Learned estimates of DFT results for materials that may not exist (not first-principles results).

ML-r²SCAN+rVV10 gives K(110) on C(111) (diamond structure) (remark: this method failed a lab check) a separation work of 0.67 J/m2. ML-r²SCAN+rVV10 gives BeAl4S7 (Cc) a formation enthalpy of -1.22 eV/atom.